Task: estimate the ML-r2SCAN with HSE06's shift result for amorphous Sb61Se14Te16S9 (remark: a learned potential made the glass; this method failed a lab check).
Answer: estimated Tauc gap 0.43 eV

Task: estimate the ML-r2SCAN with HSE06's shift result for a-Si31.1Y6.8Al2O30.1N30.1 (remark: a learned potential made the glass; this method failed a lab check).
Answer: estimated Tauc gap 4.75 eV

Task: estimate the ML-r2SCAN with HSE06's shift result for a-Se-Ge-Sb (37 at.% Ge and 24 at.% Sb, balance Se) (remark: a learned potential made the glass; this method failed a lab check).
Answer: estimated Tauc gap 0.55 eV

Task: estimate the ML-r2SCAN with HSE06's shift result for a-In35.1B7.2O46.2N11.5 (remark: a learned potential made the glass; this method failed a lab check).
Answer: estimated Tauc gap 2.11 eV

Task: estimate the ML-r2SCAN with HSE06's shift result for amorphous Ga61Ge27Si12 oxide (remark: a learned potential made the glass; this method failed a lab check).
Answer: estimated Tauc gap 3.83 eV

Task: estimate the ML-r2SCAN with HSE06's shift result for amorphous aluminum silicon zirconium oxide (Al0.45Si0.44Zr0.11O1.775) (remark: a learned potential made the glass; this method failed a lab check).
Answer: estimated Tauc gap 5.76 eV

Q: What does ML-r2SCAN with HSE06's shift give for a-Se-Te-As (48 at.% Te and 2 at.% As, balance Se) (remark: a learned potential made the glass; this method failed a lab check)?
A: The estimated Tauc gap is 0.71 eV.

Q: What does ML-r2SCAN with HSE06's shift give for glassy SiO$_{2}$-Al$_{2}$O$_{3}$-Y$_{2}$O$_{3}$ (molar ratio 79.5:16.3:4.2) (remark: a learned potential made the glass; this method failed a lab check)?
A: The estimated Tauc gap is 6.65 eV.

Q: What does ML-r2SCAN with HSE06's shift give for a-Se-Sb-Ti-As (28 at.% Sb, 24 at.% Ti and 6 at.% As, balance Se) (remark: a learned potential made the glass; this method failed a lab check)?
A: The estimated Tauc gap is 1.29 eV.

Q: What does ML-r2SCAN with HSE06's shift give for amorphous Ge43As20Se16Te21 (remark: a learned potential made the glass; this method failed a lab check)?
A: The estimated Tauc gap is 0.52 eV.

Task: estimate the ML-r2SCAN with HSE06's shift result for a-Hf-Mg-O (cation ratio Hf:Mg = 82:18) (remark: a learned potential made the glass; this method failed a lab check).
Answer: estimated Tauc gap 5.54 eV

Task: estimate the ML-r2SCAN with HSE06's shift result for a-Te-Si-As (29 at.% Si and 9 at.% As, balance Te) (remark: a learned potential made the glass; this method failed a lab check).
Answer: estimated Tauc gap 1.08 eV

Q: What does ML-r2SCAN with HSE06's shift give for amorphous Ge33As13Se47S7 (remark: a learned potential made the glass; this method failed a lab check)?
A: The estimated Tauc gap is 1.31 eV.

Task: estimate the ML-r2SCAN with HSE06's shift result for amorphous hafnium barium titanium oxide (Hf0.6Ba0.23Ti0.17O1.77) (remark: a learned potential made the glass; this method failed a lab check).
Answer: estimated Tauc gap 4.61 eV

Q: What does ML-r2SCAN with HSE06's shift give for a-Se-Te-Ge (32 at.% Te and 19 at.% Ge, balance Se) (remark: a learned potential made the glass; this method failed a lab check)?
A: The estimated Tauc gap is 1.11 eV.

Task: estimate the ML-r2SCAN with HSE06's shift result for amorphous zirconium lutetium oxide (Zr0.6Lu0.4O1.8) (remark: a learned potential made the glass; this method failed a lab check).
Answer: estimated Tauc gap 5.20 eV

Task: estimate the ML-r2SCAN with HSE06's shift result for amorphous Ti81Al19 oxide (remark: a learned potential made the glass; this method failed a lab check).
Answer: estimated Tauc gap 4.05 eV

Task: estimate the ML-r2SCAN with HSE06's shift result for a-P-Ge-As (28 at.% Ge and 9 at.% As, balance P) (remark: a learned potential made the glass; this method failed a lab check).
Answer: estimated Tauc gap 1.21 eV

Task: estimate the ML-r2SCAN with HSE06's shift result for amorphous Ti44Sn38Ga18 oxide (remark: a learned potential made the glass; this method failed a lab check).
Answer: estimated Tauc gap 3.80 eV

Q: What does ML-r2SCAN with HSE06's shift give for a-Y-Si-O (cation ratio Y:Si = 95:5) (remark: a learned potential made the glass; this method failed a lab check)?
A: The estimated Tauc gap is 5.25 eV.

Task: estimate the ML-r2SCAN with HSE06's shift result for a-Te-Ge-Sb-Se (25 at.% Ge, 19 at.% Sb and 18 at.% Se, balance Te) (remark: a learned potential made the glass; this method failed a lab check).
Answer: estimated Tauc gap 0.69 eV

Q: What does ML-r2SCAN with HSE06's shift give for a-Hf29.3Si4.3Zr2.1O50.2N14.1 (remark: a learned potential made the glass; this method failed a lab check)?
A: The estimated Tauc gap is 3.98 eV.

Task: estimate the ML-r2SCAN with HSE06's shift result for amorphous Ta82Hf14La4 oxide (remark: a learned potential made the glass; this method failed a lab check).
Answer: estimated Tauc gap 4.71 eV

Task: estimate the ML-r2SCAN with HSE06's shift result for amorphous Zr56B25P19 oxide (remark: a learned potential made the glass; this method failed a lab check).
Answer: estimated Tauc gap 5.41 eV